# Output of a DFT surrogate for real and hypothetical materials

Crystal, Symmetry, Case, Theory, Remark, Result
"ZnCdSe (Zn fraction 0.4375)/CdSe interface, coherently strained to (001)-oriented Zn0.625Cd0.375Se", -, -, ML-HSE06 + spin-orbit coupling, this method failed a lab check, valence-band offset (Zn0.4375Cd0.5625Se minus CdSe) -0.1 eV
BaAu2O4, Cmcm, Au vacancy, ML-r2SCAN with HSE06 band edges, further charges may be stable, donor level (0/+1) above E_v 0.8 eV
NaCu15Ga16Te16S16, P1, -, ML-hybrid DFT (HSE06), -, estimated band gap E_g 1.6 eV
a-Sn0.7Si0.14In0.13Zn0.03O1.9, -, -, ML-r2SCAN with HSE06's shift, a learned potential made the glass; this method failed a lab check, estimated Tauc gap 2.5 eV
Si17H12O4, P-1, -, ML-r2SCAN+rVV10, -, electron effective mass 1.2 m_0
C32H28F4NiN6O2, P-1, -, ML-r2SCAN+rVV10, -, effective mass (holes) 15 m_0
(1 1 2)-oriented Ag4Sn surface, P2_1/m, -, ML-DFT (r2SCAN), -, E_surf 0.7 J/m2
PbLu2S4, Pnma, -, ML-DD-RSH-CAM with spin-orbit coupling, -, estimated band gap E_g 2.9 eV
"SrSn0.25Ti0.75O3/PbSnO3 interface, coherently strained to (001)-oriented SrTiO3", -, -, an ML model of a dielectric-dependent hybrid + spin-orbit coupling, this method failed a lab check, valence-band offset (SrSn0.25Ti0.75O3 minus PbSnO3) -0.6 eV
Mg4HfN4, Pnnm, -, ML-hybrid DFT (HSE06), -, electronic dielectric constant 5.0
AgGeAs2Se5S2, C2, "Ge and As on each other's sites, charge: 0", ML-r2SCAN+rVV10, -, site-exchange energy for two neighboring atoms 0.6 eV
Nb2RhAl3, P63/mmc, -, ML-DFT (r2SCAN), -, estimated band gap E_g 0.0 eV